Compound & Symmetry & Functional & Heat of formation [eV per atom] \\
\hline
AuGaZrO4 & C2/m & ML-r²SCAN+rVV10 & -2.28 \\
CaPd2In2 & P4/nmm & ML-r²SCAN & -0.65 \\
CsBaNbTe4 & P21/m & ML-r²SCAN+rVV10 & -1.16 \\
Mn11ScHg11PrO36 & P1 & ML-HSE & -1.30 \\